Rough figures, taken from calculations and perturbed at random

When substitutional Y on the Hf site adjacent to Al occupying one Hf site in HfO2 (space group Pca21) is calculated with approximate HSE06 (remark: the host may rearrange around Al_Hf–Y_Hf(+2); the host may rearrange around Al_Hf(+1); the host may rearrange around Y_Hf(+1)), the binding energy (positive if they attract) (Al_Hf(+1) + Y_Hf(+1) → Al_Hf–Y_Hf(+2)) is 1.71 eV.